Machine-learning estimates, not calculations

| compound | space group | system | functional | migration barrier [eV] |
|---|---|---|---|---|
| tetragonal zirconium dioxide | P42/nmc | S_i migration, charge state -2 | ML-DFT-r2SCAN | 1.26 |
| wurtzite beryllium oxide | P63mc | migration of the C_O–Va_O pair, charge state -2 | estimated DFT-r2SCAN | 5.23 |
| HfO2 | Pca21 | P migration by the interstitial mechanism, polar orthorhombic, charge +1 | ML-predicted DFT-r2SCAN | 1.37 |
| 4H-silicon carbide | P63mc | Cl_i migration, charge state +3 | ML-DFT-HSE06 | 2.22 |
| wurtzite gallium nitride | P63mc | Mn_i migration, charge state +3 | surrogate DFT-r2SCAN | 1.29 |
| zinc blende ZnS | F-43m | migration of the As_S–Va_S pair, charge state +1 | ML-estimated DFT-r2SCAN | 1.86 |
| YOF | R-3m | Fe migration by the interstitial mechanism, rhombohedral, charge 0 | estimated DFT-r2SCAN | 1.51 |
| diamond-cubic germanium | Fd-3m | Re_i migration, charge state +1 | ML-predicted DFT-r2SCAN | 0.9 |